# Learned estimates of DFT results

With ML-r²SCAN, we obtain for As$_{3}$CoPt$_{12}$ (P4/mmm) a magnetization of 0.073 T.